Surrogate-model predictions

When a vacancy left by a missing C atom as a nearest neighbour of substitutional P on the C site in 4H-SiC is calculated with surrogate HSE06 (remark: shallow levels aren't counted), the transition level below conduction band (+1/0) is 1.08 eV.
We ran estimated HSE06 on interstitial Be paired with a Co_i interstitial in corundum (Al2O3) (remark: shallow levels aren't counted) and found that its location of ε(+4/+3) above the valence band edge is 2.61 eV.
When a single O interstitial and Al at a site normally held by Hf side by side in monoclinic HfO2 in P21/c is calculated with ML-HSE06, the binding energy with pair and constituents neutral is 1.27 eV.
When a vacant Si site as a nearest neighbour of an interstitial Co atom in diamond cubic Si is calculated with ML-predicted HSE06, the binding energy of the complex formed via v_Si(-1) + Co_i(+1) → v_Si–Co_i(0) is 1.73 eV.
When a complex of Ga substituting for Al and one C atom in an interstitial position at nearest-neighbour separation in wurtzite AlN is calculated with ML-estimated HSE06 (remark: shallow levels aren't counted), the location of ε(-1/-2) above the valence band edge is 3.89 eV.
We ran ML-predicted HSE06 on a complex of scandium on the gallium site and interstitial copper in wurtzite GaN and found that its reaction energy gain for Sc_Ga(0) + Cu_i(+1) → Sc_Ga–Cu_i(+1) is 0.32 eV.